Surrogate-model predictions

monoclinic HfO2 in P21/c, C-on-O substitution next to the vanadium interstitial by estimated HSE -> complex binding energy (C_O (q = +6) + vanadium_i (q = +2) → (C_O–vanadium_i) (q = +8), positive if bound) -1.97 eV
4H-SiC, vanadium-on-Si substitution next to the Cl interstitial by surrogate HSE -> complex binding energy (vanadium_Si (q = +1) + Cl_i (q = +1) → (vanadium_Si–Cl_i) (q = +2), positive if bound) 0.62 eV
monoclinic ZrO2 in P21/c, Lu_Zr–Si_O pair by ML-estimated HSE -> complex binding energy (Lu_Zr (q = -1) + Si_O (q = 0) → (Lu_Zr–Si_O) (q = -1), positive if bound) 0.2 eV